Surrogate-model predictions

Interstitial H adjacent to As substituting for Hf in monoclinic HfO2 was studied in ML-estimated HSE06, where its binding energy (positive if they attract) (As_Hf(+1) + H_i(+1) → As_Hf–H_i(+2)) equals 0.2 eV.
Substitutional Li on the Al site in the first coordination shell of a single Al vacancy in sapphire (Al2O3) was studied in ML-estimated HSE06, where its binding energy (positive if they attract) (Li_Al(-2) + v_Al(0) → Li_Al–v_Al(-2)) equals 0.65 eV.